Note: every value here is a machine-learned estimate of the named method's result; none was calculated or measured. Some random noise has been added.

The ML-HSE06 data give the binding energy (positive if they attract) (between neutral defects) for the sulfur–yttrium complex (S$_\text{Ge}$–Y$_\text{Ge}$) in Ge as 2.9 eV.
The value we adopt for the ML-r²SCAN interface segregation energy of B on a host lattice site at the interface of VGe2 on Si(110) (remark: an idealized interface) is about -0.85 eV.
The ML-HSE06 data give the binding energy for neutral defects (isolated defects minus complex) for interstitial boron paired with a substitutional niobium dopant in Ge as 1.90 eV.
[ML-HSE06] The binding energy of the complex (energy released on pairing) for neutral defects for Ga on B's site next to interstitial Zn in BN (F-43m) is 0.89 eV.
Question: For In on the Si sublattice at the buried interface of amorphous Al0.6Ti0.4O1.7-covered Si(100) (remark: an idealized interface; a learned potential made the glass), what is the interface segregation energy in ML-r²SCAN? Answer: 0.1 eV.
The ML-HSE06 value of the binding energy of the complex (energy cost of separating the pair) for neutral defects for the complex formed by the boron interstitial and a selenium-for-carbon substitution in 3C-silicon carbide (F-43m, No. 216) is -0.1 eV.
Method: ML-r2SCAN+rVV10; property: relaxed adhesion energy (work per area to split the interface, minimized over which surface keeps the impurity); structure: a film of Bi(0001) on MoN-ended MoN(11-20) with N at 1.71 monolayer coverage at the interface (remark: this method has passed no lab check, and failed one on pairs that react); value: about 0.5 J/m^2.
For V_{O}–B_{Al} in rhombohedral LaAlO3, we find the ML-HSE06 Eb (neutral defects, isolated defects minus complex) to be about 1.1 eV.
At the ML-HSE06 level, the binding energy (neutral pair from neutral constituents, isolated defects minus complex) for the complex formed by a tantalum interstitial and a substitutional arsenic impurity at the oxygen site in tetragonal SrTiO3 (I4/mcm, no. 140) is 3.40 eV.
In the case of a single Zn atom replacing Si in the interfacial region of Hf2Cu/SiGe(110) (remark: an idealized interface), the best-site segregation energy from ML-r²SCAN is about -1.3 eV.
The entry for a Cu–Cr defect pair (Cu_i–Cr_W) in 2H-tungsten diselenide records the ML-HSE06 Eb (neutral defects, energy cost of separating the pair) as 1.1 eV.
In ML-r²SCAN, the work of separation (relaxed, with the impurity staying on whichever surface gives the lower energy) associated with NiAl(110)/N-ended ε-TaN-structured TaN(11-21) with Si at an areal density of 7.1 nm^-2 between film and substrate (remark: not checked against measurements) is 2.1 J/m^2.
Note on a vacancy of Ga next to Zr on Ga's site in zinc-blende GaP (F-43m): binding energy (isolated defects minus complex) for neutral pair from neutral constituents with ML-HSE06 is 2.2 eV.
In the case of interstitial Nb adjacent to a H-for-O substitution (Nb_i–H_O) in θ-aluminium oxide, the E_bind (neutral defects, positive if bound) from ML-HSE06 is 2.48 eV.
Based on ML-r²SCAN, the relaxed film-substrate work of separation for Nb(110) on tetragonal zirconia-structured HfO2(101) with 4.5 atoms/nm² of H where the two meet (remark: not checked against measurements) is estimated at 1.4 J/m^2.
